formula  symmetry  case  theory  result
NbCo3Ga2  P4/mmm, #123  -  ML-r2SCAN  plasma frequency ωp 3.72 eV
Bi (bismuth)  R-3m, #166  dilute Mo solute  ML-r2SCAN+rVV10  solution energy relative to the elemental solute 3.15 eV
LaLu2Cr3O9  P-1, #2  T/K = 300  ML-r2SCAN+U  monoisotopic lattice thermal conductivity 5.4 W m⁻¹ K⁻¹
SnNi7  P-6m2, #187  -  ML-r2SCAN  compression modulus 193 GPa